Estimated by a model fitted to DFT

1. cubic CsCl(100)/tetragonal CuGaSe₂(110) interface: surrogate r2SCAN+rVV10 work of separation W_sep 0.46 J m⁻²
2. cubic ZnSe(110)/tetragonal LaOCl(001) interface: surrogate r2SCAN+rVV10 work of separation W_sep 0.21 J m⁻²
3. P-62m TaN(10-11) on Pnma GdScO3(100): surrogate r2SCAN+rVV10 (remark: this method failed a lab check: work of separation) work of separation W_sep 2.45 J m⁻²
4. cubic Ti₂C(110)/anti-ThCr2Si2-type Gd₂BiO₂(103) interface: surrogate r2SCAN+rVV10 work of separation W_sep 3.26 J m⁻²
5. cubic PbSe(100)/trigonal CaMg₂N₂(0001) interface: surrogate r2SCAN+rVV10 work of separation W_sep 0.7 J m⁻²
6. Cmcm Gd3NbO7(100) on Pnma YCrO3(100): surrogate r2SCAN+rVV10 work of separation W_sep 2.22 J m⁻²
7. hexagonal Y₅Ge₃(10-10)/tetragonal CdZnTe₂(100) [zincblende (110)] interface: surrogate r2SCAN+rVV10 (remark: this method failed a lab check: work of separation) work of separation W_sep 1.69 J m⁻²
8. Pmmn RuB2(100) on P-3m1 Ge2As2Te5(0001): surrogate r2SCAN+rVV10 (remark: this method failed a lab check: work of separation) work of separation W_sep 1.07 J m⁻²
9. rutile RuO₂(110)/tetragonal Zr₅Te₄(110) interface: surrogate r2SCAN+rVV10 work of separation W_sep 2.43 J m⁻²
10. rock-salt ThSe(100)/rhombohedral RbLaS₂(10-14) interface: surrogate r2SCAN+rVV10 (remark: this method failed a lab check: work of separation) work of separation W_sep 0.45 J m⁻²
11. tetragonal Nb₂₁S₈(100)/hexagonal Nb₃S₄(11-20) interface: surrogate r2SCAN+rVV10 work of separation W_sep 2.18 J m⁻²
12. Cmcm KCuO2(110) on Pnma YCuS2(100): surrogate r2SCAN+rVV10 work of separation W_sep 0.94 J m⁻²
13. Pm-3m ErMg(111) on P63/mmc Er(0001): surrogate r2SCAN+rVV10 work of separation W_sep 2.34 J m⁻²
14. tetragonal MnGa(001)/hexagonal NiAs(10-10) interface: surrogate r2SCAN+rVV10 work of separation W_sep 2.78 J m⁻²
15. fluorite-type RaF₂(111)/rhombohedral NiTiO₃(0001) interface: surrogate r2SCAN+rVV10 work of separation W_sep 1.7 J m⁻²
16. β-Mo₂N(101)/trigonal SrMg₂As₂(10-11) interface: surrogate r2SCAN+rVV10 (remark: this method failed a lab check: work of separation) work of separation W_sep 1.95 J m⁻²